Rough figures, taken from calculations and perturbed at random.

Approximate r2SCAN meta-GGA predicts the highest saddle-point energy for solute jumps for Pd migration by the vacancy mechanism in Pt (Fm-3m, fcc, on Pt's site, paired with a vacancy of Pt) to be 0.7 eV.
Method: approximate r2SCAN meta-GGA; property: highest saddle-point energy for solute jumps; structure: diffusion of Zn-site In via Zn vacancies in ZnO (charge state -1); value: 0.4 eV.
Result for diffusion of Mo-site Ge via Mo vacancies in Mo, approximate r2SCAN meta-GGA level, highest saddle-point energy for solute jumps: 0.35 eV.
Approximate r2SCAN meta-GGA | diffusion of Ca-site Cu via Ca vacancies in fluorite-type CaF2 (charge state -2, unpaired electrons: 1) | highest saddle-point energy for solute jumps | about 1.37 eV
What does approximate r2SCAN meta-GGA give for the highest saddle-point energy for solute jumps of diffusion of Ta-site Ru via Ta vacancies in rock salt TaC (remark: The lowest form has the vacancy as far from the guest as the definition allows, so they may repel, and be kept together only by the definition)? about 3.1 eV.
For diffusion of Ta-site Mg via Ta vacancies in rock salt TaC (remark: The lowest form has the vacancy as far from the guest as the definition allows, so they may repel, and be kept together only by the definition), the highest saddle-point energy for solute jumps at the approximate r2SCAN meta-GGA level of theory is 2.85 eV.
Note on diffusion of In-site Ga via In vacancies in bixbyite In2O3 (charge state -3): highest saddle-point energy for solute jumps with approximate HSE06 hybrid DFT is about 1.6 eV.
For diffusion of Zn-site In via Zn vacancies in ZnSe (charge state -1), we find the approximate r2SCAN meta-GGA highest saddle-point energy for solute jumps to be about 1.0 eV.
For reference, the approximate HSE06 hybrid DFT highest saddle-point energy for solute jumps for Si migration by the vacancy mechanism in Y2O3 (Ia-3, bixbyite, on Y's site, paired with a vacancy of Y, charge -2) is about 2.41 eV.
The highest saddle-point energy for solute jumps for Mn migration by the vacancy mechanism in Ir (Fm-3m, fcc, on Ir's site, paired with a vacancy of Ir), according to approximate r2SCAN meta-GGA, is 0.93 eV.
What does approximate HSE06 hybrid DFT give for the highest saddle-point energy for solute jumps of diffusion of Hf-site Si via Hf vacancies in polar orthorhombic HfO2 (charge state -4)? 2.53 eV.
The approximate r2SCAN meta-GGA data give the highest saddle-point energy for solute jumps for Ga migration by the vacancy mechanism in ZnO (P63mc, wurtzite, on Zn's site, paired with a vacancy of Zn, charge -1) as about 1.74 eV.
The highest saddle-point energy for solute jumps obtained with approximate r2SCAN meta-GGA for Si migration by the vacancy mechanism in ZrN (Fm-3m, rock-salt, on Zr's site, paired with a vacancy of Zr) (remark: The lowest form has the vacancy as far from the guest as the definition allows, so they may repel, and be kept together only by the definition) is about 1.3 eV.
Our approximate HSE06 hybrid DFT estimate of the highest saddle-point energy for solute jumps for N migration by the vacancy mechanism in C (Fd-3m, diamond-cubic, on C's site, paired with a vacancy of C, charge -1, unpaired electrons: 2) (remark: If the spin changes on the way, to 0 unpaired electrons, the barrier in r2SCAN could be as low as 5.76 eV; If the spin changes on the way, to 0 unpaired electrons, the barrier in HSE06 could be as low as 6.05 eV, or lower if opposite spins part) is 5.4 eV.
For diffusion of Si-site S via Si vacancies in Si (charge state +1, unpaired electrons: 1) (remark: The lowest form's or the saddle's largest moves, in the smaller cell and then in HSE06, add up to over 0.8 Å, so HSE06's value is less sure), the highest saddle-point energy for solute jumps expected from approximate HSE06 hybrid DFT is about 1.81 eV.
